Machine-learning estimates (not calculations)

Gd2Cu2O5 [Pbam] was studied in ML-r2SCAN meta-GGA, where its phonon contribution to the Helmholtz free energy (T = 600 K) equals -82 meV per atom.
Substitutional Mg on the In site in Ba3In2P4 [C2/c] (in the growth that favours it most) was studied in ML-r2SCAN+rVV10 with HSE06 band edges (remark: further charges may be stable), where its E_f(q = 0, E_F = E_VBM) equals 0.9 eV.
Ti2Si [I4/mcm] was studied in ML-r2SCAN meta-GGA, where its interband contribution to ε_2 at 1.5 eV equals 25.
Within ML-r2SCAN+rVV10, Ba5Sn2As6 [Pbam] is found to have an estimated band gap including spin-orbit coupling of 0.2 eV.
Within ML-r2SCAN meta-GGA, Mg3In3Cu2Ni4 [Fmm2] is found to have an elastic anisotropy (universal index) of 0.9.
CaRuO4 [P21/c] was studied in ML-r2SCAN+U, where its theoretical density equals 4.2 g/cc.
HfMgGa2Co [P4/mmm] was studied in ML-r2SCAN+rVV10, where its solar energy absorption of an opaque layer equals 45 %.
C2H9ClCoN3O3Se [P-1] was studied in ML-r2SCAN+rVV10, where its hole DOS mass m_dh equals 13 m_e.
Within ML-r2SCAN meta-GGA, SrIn6Cu2 [P4/mmm] is found to have an interband contribution to ε_2 at 1 eV of 66.
The H interstitial in hafnium disulphide (HfS2) [Fd-3m] was studied in ML-r2SCAN with HSE06 band edges (remark: further charges may be stable), where its donor ionization energy (+/0) equals 0.0 eV.
Within ML-r2SCAN meta-GGA, Mg2RhGa3 [P6/mmm] is found to have a spectral reflectance R(λ) at 650 nm of 56 %.
Within ML-r2SCAN+U, PdRhF6 [R-3] (at 300 K) is found to have a four-phonon scattering as a percentage of all scattering of heat-carrying phonons of 8.